Neural-network predictions for real and hypothetical materials (not simulated directly).

Sn4Zn3 (C2/m)
functional: ML-r²SCAN
plasma frequency ωp: 7.34 eV

B3InSb4 (P-43m)
functional: ML-HSE06, on the structure from r²SCAN+rVV10
high-frequency dielectric constant (HSE06): 13.2